Estimates, from a fitted model

For each compound: ML-estimated Poisson's ratio; ML-estimated linear thermal expansion coefficient [10⁻⁶ K⁻¹]
CaCeSeO5 is 0.29 11.6
Nb0.7554Ta0.2256B2 is 0.21 7.2
PbPd2O4 is 0.36 9.7
ErGeBi0.2Sm0.8O5 is 0.31 7.1
Zn2O is 0.35 14.6
ScCuSe2 is 0.30 12.9
Ru0.08Rh0.92 is 0.26 8.5
Ti6SiC4O is 0.21 9.4
K3Se2Cl11 is 0.27 41.0
Ho3N4 is 0.25 9.4
Ti6Sn0.06Al0.94SiC4 is 0.18 9.5
Ti2Cr8C9N is 0.25 9.4
HfB2Rh2 is 0.32 7.4
In2Nd2SrO7 is 0.30 10.1
DyBa is 0.24 16.8
Ti2V8NO9 is 0.28 10.0
LiI0.97Cl0.03 is 0.26 57.8
CoMo2 is 0.33 8.3
OAs2 is 0.23 19.2
SrAl9Ni1.8P0.2 is 0.25 14.0
Ni5Li is 0.29 13.8
Tb2Tc2O7 is 0.30 7.8
ScTb is 0.27 10.0
Li2Si1.7Ge0.3O5 is 0.21 9.6